Machine-learning estimates (not first-principles results):

We ran ML-DFT (r2SCAN) on the (0001) InNaP surface in P3̄m1 and found that its valence band maximum below the vacuum level is 2.42 eV.
When a-Nb–Si–O (24.6 at.% Nb, 4.7 at.% Si and 70.8 at.% O) is calculated with ML-r²SCAN with HSE06's shift (remark: a learned potential made the glass; this method failed a lab check), the predicted optical band gap (Tauc) is 4.24 eV.
When amorphous Sr42B25Al21Si12 oxide is calculated with ML-r²SCAN with HSE06's shift (remark: a learned potential made the glass; this method failed a lab check), the predicted optical band gap (Tauc) is 5.79 eV.
When HfPdTe₂ in Pmna is calculated with ML-r²SCAN+rVV10, the bulk modulus B0 is 34.9 GPa.
We ran ML-DFT (r2SCAN) on Al₄Ba₃Ga₄ in Immm and found that its bulk modulus B0 is 45.7 GPa.
When the NbIr₃–ZnO(0001̄) interface is calculated with ML-r²SCAN with HSE06 band edges (remark: this method failed a lab check), the n-SBH is 0.32 eV.
We ran ML-r²SCANh on BaHO₄RbSi in P2₁ and found that its predicted energy gap is 5.50 eV.
When PbSn0.5Ti0.5O3/LaAl0.25In0.75O3 on PbTiO3(001) is calculated with an ML model of a dielectric-dependent hybrid + SOC (remark: this method failed a lab check), the Ev(PbSn₀.₅Ti₀.₅O₃) - Ev(LaAl₀.₂₅In₀.₇₅O₃) is 0.64 eV.
When P63mc CdS(10-10) on Fm-3m BaO(100), fit 2 is calculated with ML-r²SCAN+rVV10 with HSE06 band edges, the Ev(CdS) - Ev(BaO) is -0.30 eV.
When Pd(111) on Co-ended CoSi(111) (FeSi type) is calculated with ML-r²SCAN+rVV10 (remark: this method failed a lab check), the work of separation is 3.85 J m-2.
When the (310) surface of Y2Ir3Al9 in Cmcm is calculated with ML-DFT (r2SCAN), the WF is 3.85 eV.
When Bi₃Hf₄Ti₂Zn₃ in P4/mmm is calculated with ML-DFT (r2SCAN), the E_f is -0.20 eV per atom.
When the (01-12) surface of Ra3V2O8 in R-3m is calculated with ML-r²SCAN+rVV10, the specific surface energy is 0.78 J m-2.
When GdTiO3Cl in C2/m is calculated with ML-DFT (r2SCAN), the predicted energy gap is 3.70 eV.
We ran ML-DFT (r2SCAN) on the (2 1 0) GdHf₂NaO₆ surface in Pmn2₁ and found that its specific surface energy is 1.40 J m-2.
When amorphous Ge29Si17Se47Te7 is calculated with ML-r²SCAN+D3 (remark: a learned potential made the glass), the predicted electronic band gap ignoring tail states is 1.61 eV.
We ran ML-r²SCAN+rVV10 on K2RuBr4Cl2 in C2/m and found that its electron effective mass m* is 8.9 m₀.
When amorphous Ta51Ca49 oxynitride with 17% N is calculated with ML-DFT (r2SCAN) (remark: a learned potential made the glass), the DC dielectric constant is 16.2.
We ran ML-DD-r²SCANH with spin-orbit coupling on Zn5Re2N8 in I-4m2 and found that its predicted energy gap is 2.19 eV.
When AgSe₇Y₃Zr in R3 is calculated with ML-r²SCAN+rVV10, without spin-orbit coupling, averaged at 300 K, over all directions, the average hole effective mass is 0.77 m₀.
When MgPt₂Rh in P4/mmm is calculated with ML-PBEsol + SOC, the resistivity ρ at 300 K is 12.6 uOhm cm.
We ran ML-HSE06 + SOC on the GaSb/Al₀.₉₃₇₅In₀.₀₆₂₅Sb heterojunction, pseudomorphic on In₀.₅₆₂₅Ga₀.₄₃₇₅Sb(110) (remark: this method failed a lab check) and found that its Ec(In₀.₀₆₂₅Al₀.₉₃₇₅Sb) - Ec(GaSb) is 0.87 eV.
When InLa metallic glass (atomic ratio In:La = 94:6) is calculated with ML-r²SCAN with HSE06's shift (remark: a learned potential made the glass; this method failed a lab check), the predicted optical band gap (Tauc) is 1.25 eV.
We ran ML-hybrid DFT (HSE06) on the (1 0 3) CrFeMg₃₀O₃₂ surface in Pmmm (from the bulk band edges) and found that its valence band maximum below the vacuum level is 3.49 eV.
We ran ML-r²SCAN+rVV10 on GeS₁₂Sc₂Si₄ in Pbcn and found that its electron effective mass m* is 2.29 m₀.
When Cs2BeSiTe4 in I-42m is calculated with ML-G0W0 with spin-orbit coupling, the predicted energy gap is 2.36 eV.
When the (0 0 1) Au₆CuGe surface in I4/mmm is calculated with ML-DFT (r2SCAN), the WF is 4.89 eV.
When B₇HoMo₃ in Pnma is calculated with ML-DFT (r2SCAN), the shear modulus is 204 GPa.
We ran ML-DFT (r2SCAN) on CaYCuS3 in Pnma and found that its electron effective mass m* is 0.72 m₀.
When bilayer SeP2S6 is calculated with ML-r²SCAN+rVV10 (remark: this method failed a lab check), the work of separation is 0.240 J m-2.
When Al₂As₄MgSi in Pc is calculated with ML-G0W0 with spin-orbit coupling, the predicted energy gap is 2.33 eV.
We ran ML-r²SCAN+rVV10 with HSE06 band edges on a CuAl(001) [C2/m]/Sb₂S₃(100) [Pnma] Schottky contact (remark: this method failed a lab check) and found that its n-SBH is 0.60 eV.